{"formula": "amorphous Se0.61S0.21Ge0.18", "xc": "ML-r2SCAN+rVV10", "remark": "a learned potential made the glass", "formation energy [eV/atom]": -0.08}
{"formula": "amorphous Co0.91Ba0.09", "xc": "ML-r2SCAN meta-GGA", "remark": "a learned potential made the glass", "formation energy [eV/atom]": 0.15}